At the ML-r²SCAN+rVV10 level, a bcc Li(110)/tetragonal NbPd3(001) stack shows a Φ(Li) − Φ(NbPd3) of -1.5 eV.

According to ML-r²SCAN+rVV10, a β-MoTe2(001)/α-Al(111) stack has a Φ(MoTe2) − Φ(Al) of 0.6 eV.

At the ML-r²SCAN+rVV10 level, I4/mmm WSi2(101) on Ibam V6Si5(010) shows a Φ(WSi2) − Φ(V6Si5) of 0.8 eV.

At the ML-r²SCAN+rVV10 level, P6/mmm NdGa2(0001) on I41/amd YSi2(001) shows a Φ(NdGa2) − Φ(YSi2) of -0.7 eV.

According to ML-r²SCAN+rVV10, a body-centered tetragonal In(110)/orthorhombic Pd3B(001) stack has a Φ(In) − Φ(Pd3B) of -0.9 eV.

According to ML-r²SCAN+rVV10, C2/m Ni3Sn4(001) on R-3m Bi4Se3(0001) has a Φ(Ni3Sn4) − Φ(Bi4Se3) of -0.1 eV.

According to ML-r²SCAN+rVV10, Fd-3m LaNi2(111) on Fm-3m Cu(100), fit 2 has a Φ(LaNi2) − Φ(Cu) of -1.3 eV.

At the ML-r²SCAN+rVV10 level, I4/mcm Ta2Ni(110) on P63/mmc Ti2AlN(0001) shows a Φ(Ta2Ni) − Φ(Ti2AlN) of -0.8 eV.

According to ML-r²SCAN+rVV10, a cubic FeRh(110)/monoclinic MoO2(10-1) stack has a Φ(FeRh) − Φ(MoO2) of 0.0 eV.

According to ML-r²SCAN+rVV10, a fcc Rh(100)/fcc Cu(111) stack, fit 4 has a Φ(Rh) − Φ(Cu) of 0.2 eV.

According to ML-r²SCAN+rVV10, a fcc Au(110)/RhB6(001) [Cmcm] stack has a Φ(Au) − Φ(RhB6) of 0.3 eV.

According to ML-r²SCAN+rVV10, a cubic TaIr3(100)/tetragonal FePd(001) stack has a Φ(TaIr3) − Φ(FePd) of 0.7 eV.

According to ML-r²SCAN+rVV10, a monoclinic Ir4Si5(100)/tetragonal TiAl3(112) stack, fit 4 has a Φ(Ir4Si5) − Φ(TiAl3) of 0.5 eV.

At the ML-r²SCAN+rVV10 level, a fcc Pt(100)/tetragonal Nb5Se4(110) stack shows a Φ(Pt) − Φ(Nb5Se4) of 2.0 eV.

According to ML-r²SCAN+rVV10, P-3m1 Ni2In3(01-11) on Pm-3m YB6(111) has a Φ(Ni2In3) − Φ(YB6) of 0.1 eV.

According to ML-r²SCAN+rVV10, an AuCu3-type TmIn3(111)/rhombohedral Bi(0001) stack has a Φ(TmIn3) − Φ(Bi) of -0.1 eV.